crystal; space group; method; vibrational free energy (600 K) [meV/atom]
Na3P6N11; P4132; ML-DFT (r2SCAN); 26
emplectite (BiCuS2); -; ML-r²SCAN+rVV10; -174